| formula | space group | system | theory | result |
|---|---|---|---|---|
| lanthanum rhodium germanide LaRh2Ge2 | No. 129 | (001) surface plane | an ML model of the study of adsorption in HSE06 (starting from r2SCAN's structures) | hydrogen adsorption energy calculated with the HSE06 hybrid functional -0.40 eV |
| francium manganese chloride Fr2MnCl4 | No. 139 | (001) surface plane | ML-r²SCAN | DFT-r2SCAN adsorption energy of atomic hydrogen 1.78 eV |
| thulium ruthenium silicide TmRu2Si2 | No. 139 | (001) surface plane | ML-r²SCAN | DFT-r2SCAN adsorption energy of atomic oxygen -1.46 eV |
| Al5ZnSi4Ru3(110) surface | No. 107 | - | ML-RPBE | RPBE adsorption energy of C 2.48 eV |
| intermetallic LiZr3In4(110) surface | No. 139 | - | ML-r²SCAN | CO adsorption energy (r2SCAN) -2.17 eV |
| calcium gallium germanide Ca2GaGe3 | No. 8 | (010) surface plane | ML-r²SCAN | DFT-r2SCAN adsorption energy of atomic fluorine -2.06 eV |
| scandium zirconium gallium carbide ScZr2GaC | No. 123 | (001) surface plane | ML-r²SCAN | DFT-r2SCAN adsorption energy of atomic oxygen -3.15 eV |
| Sc(110) surface | No. 229 | - | ML-r²SCAN | DFT-r2SCAN adsorption energy of atomic hydrogen -1.19 eV |
| intermetallic RuCo2(110) surface | No. 123 | - | ML-RPBE | RPBE adsorption energy of N -0.64 eV |
| strontium nickel germanide Sr2NiGe | No. 160 | (0001) surface plane | ML-r²SCAN | DFT-r2SCAN adsorption energy of atomic hydrogen -0.75 eV |
| calcium ruthenium oxide Ca7Ru3O2 | No. 65 | (151) surface plane | ML-RPBE | RPBE adsorption energy of Cl -2.69 eV |
| GaAlSrAsP(121) surface | No. 14 | - | an ML model of the study of adsorption in HSE06 (starting from r2SCAN's structures) | sulfur adsorption energy calculated with the HSE06 hybrid functional -1.08 eV |
| copper magnesium tin sulfide Cu2MgSnS4 | No. 121 | (001) surface plane | an ML model of the study of adsorption in HSE06 (starting from r2SCAN's structures) | hydrogen adsorption energy calculated with the HSE06 hybrid functional 0.99 eV |
| palladium silicide PdSi | No. 62 | (101) surface plane | ML-RPBE | ΔE_OH* (RPBE) -0.63 eV |
| intermetallic SrMg4Ag2(101) surface | No. 136 | - | ML-RPBE | RPBE adsorption energy of O -1.94 eV |
| intermetallic Ca5PdPt4(201) surface | No. 123 | - | an ML model of the study of adsorption in HSE06+D4 (starting from r2SCAN's structures) | ΔE_ads(OH) at the HSE06-D4 level -1.57 eV |
| hafnium tin arsenide HfSnAs2 | No. 187 | (20-21) surface plane | ML-RPBE | ΔE_CO* (RPBE) -0.67 eV |
| V7Zn3 | C2/m | (510) surface | ML-r²SCAN | DFT-r2SCAN adsorption energy of atomic hydrogen -1.25 eV |
| RuBa2O3N(123) surface | No. 71 | - | an ML model of the study of adsorption in HSE06 (starting from r2SCAN+rVV10's structures) | oxygen adsorption energy calculated with the HSE06 hybrid functional 0.91 eV |
| Al6Mg3Si2C8(001) surface | No. 14 | - | ML-RPBE | RPBE adsorption energy of N 0.34 eV |
| scandium carbide Sc3C2 | No. 127 | (201) surface plane | ML-RPBE | ΔE_OH* (RPBE) -2.46 eV |
| sodium palladium silicide NaPd2Si2 | No. 127 | (110) surface plane | an ML model of the study of adsorption in HSE06+D4 (starting from r2SCAN's structures) | ΔE_ads(OH) at the HSE06-D4 level -1.28 eV |
| sodium tungsten oxide Na2W2O7 | No. 5 | (10-1) surface plane | ML-RPBE | RPBE adsorption energy of O 3.11 eV |
| bismuth cadmium selenide Bi4CdSe7 | No. 164 | (10-14) surface plane | ML-RPBE | ΔE_OH* (RPBE) 0.74 eV |